Rough figures, taken from calculations and perturbed at random

| formula | space group | case | method | remark | result |
|---|---|---|---|---|---|
| alpha-Al2O3 | R-3c, rhombohedral | oxygen-site fluorine adjacent to aluminum-site germanium (FO–GeAl) | approximate DFT-HSE06 | - | pair binding energy ((F_O–Ge_Al)× formed from F_O• + Ge_Al′, positive means attraction) 1.52 eV |
| wurtzite AlN | P6_3mc, hexagonal | aluminum-site hafnium adjacent to aluminum-site silicon (HfAl–SiAl) | approximate DFT-HSE06 | the host may rearrange around Hf_Al–Si_Al(-2) | pair binding energy ((Hf_Al–Si_Al)′′ formed from Hf_Al′ + Si_Al′, positive means attraction) 1.42 eV |
| 4H-SiC | - | silicon-site aluminum adjacent to carbon-site chlorine (AlSi–ClC) | approximate DFT-HSE06 | - | pair binding energy ((Al_Si–Cl_C)× formed from Al_Si′ + Cl_C•, positive means attraction) 1.43 eV |
| monoclinic HfO2 | P2_1/c, monoclinic | oxygen-site carbon adjacent to hafnium-site lanthanum (CO–LaHf) | approximate DFT-HSE06 | - | pair binding energy ((C_O–La_Hf)••• formed from C_O•••• + La_Hf′, positive means attraction) 1.93 eV |
| monoclinic Ga2O3 | - | gallium-site calcium adjacent to a native gallium interstitial (Ca_Ga–Ga_i) | approximate DFT-HSE06 | - | pair binding energy ((Ca_Ga–Ga_i)× formed from Ca_Ga′ + Ga_i•, positive means attraction) 1.02 eV |
| monoclinic InGaZnO4 | P2/m, monoclinic | gallium on the zinc site adjacent to the oxygen vacancy (GaZn–VO), an ordered alloy | approximate DFT-HSE06 | - | pair binding energy ((Ga_Zn–V_O)• formed from Ga_Zn• + V_O×, positive means attraction) 0.04 eV |
| diamond cubic Si | Fd-3m, cubic | substitutional tin adjacent to interstitial carbon (Sn_Si–C_i) | approximate DFT-HSE06 | - | pair binding energy (p-type limit, EF = Ev, positive means attraction) 0.42 eV |
| monoclinic ZrO2 | P2_1/c, monoclinic | oxygen-site chlorine adjacent to zirconium-site strontium (ClO–SrZr) | approximate DFT-HSE06 | the host may rearrange around Cl_O(+3); the host may rearrange around Sr_Zr(0) | pair binding energy ((Cl_O–Sr_Zr)••• formed from Cl_O••• + Sr_Zr×, positive means attraction) 0.62 eV |
| monoclinic ordered Hf0.5Zr0.5O2 | Pc, monoclinic | zirconium vacancy adjacent to interstitial hydrogen (V_Zr–H_i), an ordered alloy | approximate DFT-HSE06 | the host may rearrange around v_Zr–H_i(+2); a lower state of v_Zr–H_i(+2) may be missing; v_Zr(0) can rearrange into a lower defect; the host may rearrange around v_Zr(0); v_Zr can rearrange into a lower defect | pair binding energy ((V_Zr–H_i)•• formed from V_Zr× + H_i• + h⁺, positive means attraction) 1.61 eV |
| bixbyite In2O3 | Ia-3, cubic | indium-site germanium adjacent to interstitial fluorine (Ge_In–F_i) | approximate DFT-HSE06 | Ge_In–F_i can rearrange into a lower defect; F_i can rearrange into a lower defect | pair binding energy ((Ge_In–F_i)• formed from Ge_In• + F_i×, positive means attraction) 0.13 eV |
| zinc blende GaP | - | phosphorus-site nitrogen adjacent to the gallium vacancy (NP–VGa) | approximate DFT-HSE06 | N_P–v_Ga can rearrange into a lower defect; v_Ga can rearrange into a lower defect | pair binding energy ((N_P–V_Ga)′′′ formed from N_P× + V_Ga′′′, positive means attraction) 0.59 eV |
| alpha-quartz SiO2 | - | silicon-site carbon adjacent to oxygen-site fluorine (CSi–FO) | approximate DFT-HSE06 | - | pair binding energy ((C_Si–F_O)• formed from C_Si× + F_O•, positive means attraction) 1.75 eV |
| wurtzite BeO | P6_3mc, hexagonal | beryllium divacancy (VBe–VBe) | approximate DFT-HSE06 | v_Be–v_Be can rearrange into a lower defect | pair binding energy ((V_Be–V_Be)′ formed from V_Be′ + V_Be×, positive means attraction) 0.43 eV |
| wurtzite GaN | P63mc | B on Ga's site next to interstitial H | approximate DFT-HSE06 | - | pair binding energy ((B_Ga–H_i)• formed from B_Ga× + H_i•, positive means attraction) 1.26 eV |
| HfSiO4 | I41/amd | Al on Si's site next to Si on Hf's site | approximate DFT-HSE06 | Al_Si–Si_Hf can rearrange into a lower defect | pair binding energy (neutral pair from neutral constituents, positive means attraction) 1.11 eV |
| rock salt MgO | - | magnesium-site gallium adjacent to the oxygen vacancy (GaMg–VO) | approximate DFT-HSE06 | - | pair binding energy (neutral pair from neutral constituents, positive means attraction) 0.89 eV |
| h-BN | - | boron-site magnesium adjacent to nitrogen on the boron site (MgB–NB) | approximate DFT-HSE06 | - | pair binding energy ((Mg_B–N_B)× formed from Mg_B′ + N_B•, positive means attraction) 1.7 eV |
| rhombohedral perovskite LaAlO3 | - | lanthanum-site strontium adjacent to lanthanum-site strontium (SrLa–SrLa) | approximate DFT-HSE06 | - | pair binding energy ((Sr_La–Sr_La)× formed from Sr_La× + Sr_La×, positive means attraction) 0.36 eV |
| zinc blende InP | - | indium-site beryllium adjacent to phosphorus-site oxygen (BeIn–OP) | approximate DFT-HSE06 | - | pair binding energy ((Be_In–O_P)•• formed from Be_In′ + O_P• + 2 h⁺, positive means attraction) 1.44 eV |
| zinc blende GaAs | F-43m, cubic | gallium on the arsenic site adjacent to arsenic-site silicon (GaAs–SiAs) | approximate DFT-HSE06 | - | pair binding energy ((Ga_As–Si_As)′ formed from Ga_As× + Si_As′, positive means attraction) -0.01 eV |
| wurtzite ZnO | - | zinc-site silicon adjacent to the oxygen vacancy (SiZn–VO) | approximate DFT-HSE06 | - | pair binding energy ((Si_Zn–V_O)•• formed from Si_Zn•• + V_O×, positive means attraction) -0.75 eV |
| zinc blende Si0.5Ge0.5 | F-43m, cubic | silicon-site antimony adjacent to the germanium vacancy (SbSi–VGe), an ordered alloy | approximate DFT-HSE06 | Sb_Si–v_Ge(0) can rearrange into a lower defect; Sb_Si–v_Ge can rearrange into a lower defect; v_Ge(-1) can rearrange into a lower defect | pair binding energy ((Sb_Si–V_Ge)× formed from Sb_Si• + V_Ge′, positive means attraction) 1.59 eV |